Machine-learning estimates, not calculations

Formula  Symmetry  Case  Method  Remark  Result
α-GaN  -  manganese replacing gallium neighboring zinc replacing gallium  ML-HSE06  -  binding energy (positive if they attract) (Mn_Ga(-1) + Zn_Ga(-1) → Mn_Ga–Zn_Ga(-2)) -0.48 eV
diamond cubic Si  Fd-3m  palladium substitutional neighboring copper at an interstitial site  surrogate HSE06  -  binding energy (positive if they attract) (between neutral defects) 1.05 eV
wurtzite AlN  -  hafnium replacing aluminum neighboring nickel at an interstitial site  estimated HSE06  -  binding energy (positive if they attract) (Hf_Al(+1) + Ni_i(+1) → Hf_Al–Ni_i(+2)) -0.45 eV
4H-SiC  P63mc  Sb on C's site next to a vacancy of Si  surrogate HSE06  -  binding energy (positive if they attract) (between neutral defects) 5.98 eV
MoS2  P63/mmc  O migration by the interstitial mechanism, bulk 2H, charge 0  ML-HSE06  -  migration barrier 1.5 eV
wurtzite BeO  P63mc  boron replacing beryllium neighboring germanium replacing beryllium  ML-predicted HSE06  -  binding energy (positive if they attract) (B_Be(+1) + Ge_Be(0) → B_Be–Ge_Be(+1)) 0.48 eV
monoclinic ZrO2  P21/c  Nb on Zr's site next to interstitial K  ML-HSE06  -  binding energy (positive if they attract) (Nb_Zr(0) + K_i(+1) → Nb_Zr–K_i(+1)) 0.18 eV
A-La2O3  -  arsenic replacing lanthanum neighboring chlorine replacing oxygen  ML-HSE06  -  binding energy (positive if they attract) (As_La(+2) + Cl_O(+3) → As_La–Cl_O(+5)) 0.42 eV
anatase TiO2  -  hydrogen at an interstitial site neighboring nitrogen at an interstitial site  estimated HSE06  shallow levels aren't counted  transition level above valence band (+4/+3) 1.54 eV
monoclinic Ga2O3  -  indium replacing gallium neighboring copper at an interstitial site  ML-HSE06  shallow levels aren't counted  transition level above valence band (+2/+1) 1.87 eV
alpha-quartz SiO2  P3221  scandium replacing silicon neighboring zirconium replacing silicon  surrogate HSE06  shallow levels aren't counted  transition level above valence band (0/-1) 1.9 eV
orthorhombic YF3  Pnma  fluorine-vacancy-assisted migration of fluorine-site bromine, orthorhombic, -1 charge state  ML-estimated HSE06  -  migration barrier 2.28 eV
α-Al2O3  R-3c  N on O's site next to Ta on Al's site  ML-predicted HSE06  shallow levels aren't counted  transition level above valence band (0/-1) 6.66 eV
cubic InP  F-43m  potassium diffusing interstitially, zinc-blende, +1 charge state  surrogate HSE06  -  migration barrier 1.19 eV
TiC  Fm-3m  Se migration by the vacancy mechanism, rock-salt, on Ti's site, paired with a vacancy of Ti  estimated r²SCAN  -  migration barrier 4.96 eV
cubic CdTe  F-43m  indium diffusing interstitially, zinc-blende, +3 charge state  estimated HSE06  -  migration barrier 1.03 eV
c-In2O3  -  beryllium replacing indium neighboring calcium replacing indium  ML-predicted HSE06  shallow levels aren't counted  transition level above valence band (+1/0) 0.75 eV
ferroelectric orthorhombic HfO2  -  carbon replacing oxygen neighboring sulfur replacing oxygen  ML-predicted HSE06  -  binding energy (positive if they attract) (C_O(+4) + S_O(0) → C_O–S_O(+4)) 1.22 eV
C  Fd-3m  interstitial Cl next to interstitial H  surrogate HSE06  shallow levels aren't counted  transition level above valence band (+2/+1) 0.02 eV
h-BN  P63/mmc  sulfur replacing nitrogen neighboring tungsten replacing boron  surrogate HSE06  shallow levels aren't counted  transition level above valence band (+1/0) 3.19 eV
HfSiO4  I41/amd  Ta on Si's site next to Ti on Hf's site  estimated HSE06  -  binding energy (positive if they attract) (Ta_Si(0) + Ti_Hf(-1) → Ta_Si–Ti_Hf(-1)) 0.73 eV
cubic Cu  Fm-3m  copper-vacancy-assisted migration of copper-site potassium, fcc  estimated r²SCAN  -  migration barrier 1.29 eV
rhombohedral LaAlO3  -  beryllium replacing lanthanum neighboring scandium replacing aluminum  ML-estimated HSE06  -  binding energy (positive if they attract) (between neutral defects) 0.52 eV
monoclinic HfZrO4  Pc  copper replacing hafnium neighboring yttrium replacing hafnium, compositionally ordered alloy  surrogate HSE06  -  binding energy (positive if they attract) (Cu_Hf(-1) + Y_Hf(-1) → Cu_Hf–Y_Hf(-2)) 0.23 eV